## MgAs2 (space group I4122), Se on As's site
ML-HSE06 results
remark: further charges may be stable
transition level below conduction band (0/-1): 0.1 eV